Within ML-r²SCAN, Ca4IrGe3 in Pmm2 is found to have a reflectivity at the dip of 38.6 %. Within ML-r²SCAN, Sr2IrInN in P4/mmm, tetragonal is found to have a reflectivity at the dip of 47.0 %. Within ML-r²SCAN, MnCo2Pd in P63/mmc, hexagonal is found to have a reflectivity at the dip of 54.2 %. Sc2Te5 in Cmcm, orthorhombic was studied in ML-r2SCAN+rVV10, where its reflectivity at the dip equals 37.9 %. Within ML-r²SCAN, MnFeRu4Al4 in R-3m, rhombohedral is found to have a reflectivity at the dip of 47.0 %. Within ML-r2SCAN+rVV10, Sr2AgS in Cmcm, orthorhombic is found to have a reflectivity at the dip of 26.4 %. Within ML-r²SCAN, KPd2Sb2 in I4/m, tetragonal is found to have a reflectivity at the dip of 37.0 %. Within ML-r²SCAN, TiZr3Bi2As2 in P3m1 is found to have a reflectivity at the dip of 44.5 %. Sr2RhPd3Y4 in P-4m2, tetragonal was studied in ML-r2SCAN+rVV10, where its reflectivity at the dip equals 34.7 %. Within ML-r²SCAN, Ba2Mg4In3Ga in P-4m2, tetragonal is found to have a reflectivity at the dip of 44.7 %. Within ML-r²SCAN, RhPdAl2 in Pmc21, orthorhombic is found to have a reflectivity at the dip of 38.0 %. Within ML-r²SCAN, SiV3S6 in P63/mcm, hexagonal is found to have a reflectivity at the dip of 34.8 %.